In place of calculations or measurements, all entries below give a machine-learned model's estimate of what the named method would yield. Some random noise has been added.

The predicted binding energy of the complex (neutral pair from neutral constituents, > 0 is attractive) for a barium–chlorine defect pair (Ba_Sr–Cl_O) in tetragonal strontium titanate (I4/mcm), using ML-HSE06, is about 0.8 eV.
Going by ML-HSE06, the E_b (positive means attraction) for neutral pair from neutral constituents for a selenium substitutional on oxygen neighboring a hafnium substitutional on magnesium in MgO (magnesium oxide) (Fm-3m) should be about 0.1 eV.
For reference, the ML-HSE06 binding energy for neutral pair from neutral constituents (energy cost of separating the pair) for a titanium–chromium defect pair (Ti_i–Cr_Zn) in zinc telluride is 1.81 eV.
Evaluating the E_bind (positive means attraction) for neutral pair from neutral constituents for a Sc monovacancy paired with a substitutional Sb impurity at the O site (VSc–SbO) in C-type scandium oxide with ML-HSE06 gives 7.4 eV.
For Bi on B's site next to P on N's site in BN (F-43m), ML-HSE06 gives the binding energy of the complex (neutral defects, energy cost of separating the pair) as -0.36 eV.
The predicted complex binding energy for neutral defects (positive = bound) for a vacancy of Ga next to Cd on Ga's site in zinc-blende GaAs (F-43m), using ML-HSE06, is 0.85 eV.
The predicted complex binding energy for neutral pair from neutral constituents (energy released on pairing) for cobalt at an interstitial site neighboring a sodium atom occupying an indium lattice site in zinc-blende indium phosphide, using ML-HSE06, is about 2.9 eV.
Result for a defect pair of a substitutional Te impurity at the O site and an interstitial S atom (Te_O–S_i) in wurtzite ZnO, ML-HSE06 level, Eb (neutral defects, positive = bound): -0.5 eV.
For reference, the ML-HSE06 binding energy (positive if they attract) (between neutral defects) for vanadium on Ga's site next to interstitial Co in zinc-blende GaAs (F-43m) is 1.03 eV.
We consider an adsorbed Co atom immediately neighbouring the Zr_Te substitutional defect in MoTe2 monolayer, for which the ML-HSE06 pair binding energy (neutral charge states, negative if unbound) is 1.63 eV.
